# Estimates from a network trained on simulations (not calculations)

With ML-r2SCAN, we obtain for Ge2VN4 in P-3m1 a bulk modulus K of 99 GPa. With ML-HSE06+SOC, we obtain for the junction between In0.9375Al0.0625P and MgS0.875Se0.125 (substrate: InP(001)) (remark: this method failed a lab check) a barrier height for electrons going from In0.9375Al0.0625P to MgS0.875Se0.125 of 0.8 eV. With ML-r2SCAN+rVV10, we obtain for α-MoB-structured MoB (112) covered by Pb (001) (remark: this method failed a lab check) an ideal work of separation (W_sep) of 1.6 J/m^2. With ML-r2SCAN, we obtain for Ca2RhGa3Sn4 in P-4m2 a G of 14 GPa. Calculations on a film of Ge2Sb2Te5 (0001) (P-3m1) on BaTe2 (100) (I4/mcm) with ML-r2SCAN+rVV10 with HSE06 band edges yield a barrier height for holes going from Ge2Sb2Te5 to BaTe2 of -0.2 eV. With ML-r2SCAN, we obtain for Mn2BaSbP in Pmn21 a predicted band gap of 0.4 eV. Calculations on Ti3PtY8 in P63mc with ML-r2SCAN yield a predicted band gap of 0.0 eV. Calculations on a N-for-O substitution (NO) in TiTe2O4 in P42/mbc with ML-r2SCAN with HSE06 band edges (remark: further charges may be stable) yield a (+/0) defect level above the top of the valence band of 0.2 eV.